Estimates from a network trained on simulations for materials that may not exist:

With ML-HSE06 hybrid DFT, we obtain for tetragonal SrTb$_2$Bi$_2$S$_7$ (space group I4mm) an ε$_{inf}$ of 9.
Calculations on monoclinic Pt$_2$IrO$_6$ (space group P2$_1$/c) with ML-r2SCAN meta-GGA yield an E$_f$ of -0.7 eV per atom.
With ML-r²SCAN+rVV10, we obtain for orthorhombic Cd$_4$Te$_3$S (space group Pmm2) a directionally averaged lattice thermal conductivity κ$_l$ at 300 K for a monoisotopic composition (Peierls–Boltzmann equation, r2SCAN) of 3 W/mK.
With ML-r²SCAN+rVV10, we obtain for amorphous Si50Y32Mg11Mo7 oxide (remark: a learned potential made the glass) a Young's modulus E of 88 GPa.
Calculations on trigonal Sc$_4$P$_2$O$_9$ (space group P$\bar{3}$c1) with ML-r²SCAN+U and HSE06 yield a static ε$_r$ of 14.
Calculations on a SrNb$_4$O$_6$(001) [P4/mmm]/Ba$_2$OTe(001) [P4/nmm] stack with ML-r²SCAN+rVV10 (remark: this method failed a lab check) yield an ideal work of separation of 0.7 J/m2.
Calculations on orthorhombic Ba$_5$LaIn$_6$ (space group Immm) with ML-r2SCAN meta-GGA yield a compression modulus of 28 GPa.
Calculations on triclinic Rb$_3$Al$_2$As$_3$ (space group P1) with ML-r²SCAN+rVV10 yield a conduction-band effective mass of 0.3 mₑ.
With ML-HSE06 hybrid DFT, we obtain for amorphous Y39Sc35Si15Sr11 oxide (remark: a learned potential made the glass) an estimated bandgap energy with band tails included of 5.2 eV.
Calculations on a K antisite on the Na site in monoclinic KNaMgSnSe$_4$ (space group P2/c) with ML-r²SCAN with HSE06 band edges (remark: further charges may be stable) yield an acceptor ionization energy (0/-) of 2.1 eV.
With ML-r²SCAN+rVV10, we obtain for ZnGa4As4Te (space group Pnma) (at 300 K) an isotope-pure lattice thermal conductivity (LTC) of 13 W/mK.
With ML-r²SCAN+U, we obtain for a (01$\bar{1}$2) slab of rhombohedral AlCrF$_6$ (space group R$\bar{3}$) (from the bulk band edges) an ionization energy of 10.0 eV.
With ML-HSE06 hybrid DFT, we obtain for the (10-110) surface of Sr2(BO3)F (space group R-3c) (from the bulk band edges) an ionization energy of 5.8 eV.
With ML-HSE06 hybrid DFT, we obtain for monoclinic Mn$_3$V$_2$ (space group Pm) an estimated energy gap of 0.0 eV.
Calculations on Si and Sn on each other's sites in Mg6Re4Si5Sn3P16 (space group P-1) (charge: 0) with ML-r2SCAN meta-GGA yield an antisite pair formation energy (nearby sites) of 0.3 eV.
With ML-r²SCAN+rVV10, we obtain for a film of Cu(111) on SrMoO$_4$(001) (remark: this method failed a lab check) an ideal work of separation of 0.6 J/m2.
Calculations on tetragonal Sc$_5$PtNi$_2$ (space group I4/mcm) with ML-r2SCAN meta-GGA yield an E$_f$ of -0.6 eV per atom.
Calculations on Lu18Ni10Te12S3 (space group C2/m) with ML-PBEsol + spin-orbit coupling yield an electrical resistivity at 300 K of 90 μΩ-cm.
Calculations on a dilute Mn solute in cubic Ta (space group Im$\bar{3}$m) with ML-r2SCAN meta-GGA yield an E$_{sol}$ relative to the pure solute element of 0.3 eV.
Calculations on an AlAs/In$_{0.3125}$Al$_{0.6875}$As$_{0.1875}$P$_{0.8125}$ heterostructure (substrate: AlAs(001)) with ML-HSE06 + spin-orbit coupling (remark: this method failed a lab check) yield a conduction band offset (In$_{0.3125}$Al$_{0.6875}$As$_{0.1875}$P$_{0.8125}$ relative to AlAs) of -0.1 eV.
With ML-r2SCAN meta-GGA, we obtain for a (102) slab of tetragonal Mo$_5$RhIr$_4$ (space group P4/mmm) a H adsorption energy (r2SCAN) of -0.9 eV.
Calculations on the β-Ga$_2$O$_3$(001)–Ta$_2$AlC interface with ML-r²SCAN with HSE06 band edges (remark: this method failed a lab check) yield an n-type barrier height of -0.1 eV.
With ML-r2SCAN meta-GGA, we obtain for non-crystalline Ba$_{0.46}$Si$_{0.32}$Hf$_{0.22}$O$_{1.045}$N$_{0.33}$ (remark: a learned potential made the glass) a static relative permittivity of 14.
With ML-r2SCAN meta-GGA, we obtain for rhombohedral AuTaF$_6$ (space group R$\bar{3}$) a hole effective mass of 6 mₑ.
With ML-r2SCAN meta-GGA, we obtain for monoclinic Zr$_3$Sn$_3$Mo$_2$N$_{10}$ (space group Cm) an estimated energy gap of 0.0 eV.
With ML-r2SCAN meta-GGA, we obtain for Mn6Ga7Fe2Si (space group I4mm) an estimated energy gap of 0.0 eV.
With ML-r2SCAN meta-GGA, we obtain for non-crystalline Ga$_{0.78}$Ba$_{0.15}$Ti$_{0.07}$O$_{1.312}$N$_{0.099}$ (remark: a learned potential made the glass) an energy of formation per atom of -2.3 eV per atom.
Calculations on TiC on ZnO(000-1) with ML-r²SCAN with HSE06 band edges (remark: this method failed a lab check) yield an n-type barrier height of -0.1 eV.
Calculations on triclinic Mg$_3$Mn$_3$MoWO$_{12}$ (space group P$\bar{1}$) with ML-r²SCAN+U yield a conduction-band effective mass of 3 mₑ.
With ML-r²SCAN+rVV10 with HSE06 band edges, we obtain for the Te vacancy in rhombohedral MgGa$_4$Sb$_4$Te (space group R3m) (remark: further charges may be stable) an acceptor ionization energy (0/-) of 0.7 eV.
Calculations on monoclinic AgCrThS$_4$ (space group P2/m) (at 300 K) with ML-r2SCAN meta-GGA yield an isotope-pure lattice thermal conductivity (LTC) of 1.2 W/mK.
Calculations on amorphous SiO2/HfO2 with an oxide layer of 75% La and 25% Yb with ML-r2SCAN meta-GGA (remark: a learned potential made the glass; this method failed a lab check; the HfO2 is largely crystalline) yield a shift in threshold voltage of -0.56 V.